# Properties predicted by machine learning for real and hypothetical materials (not first-principles results)

1. Zr2NpZn2Hg2S10 in Cmcm, No. 63: ML-r2SCAN+rVV10 shifted to the HSE06 gap efficiency of an ideal solar cell 0.5 μm thick by direct absorption 16.9 %
2. RbYF6 in P-1, No. 2: ML-r2SCAN+U shifted to the HSE06 gap efficiency of an ideal solar cell 0.5 μm thick by direct absorption 0.0 %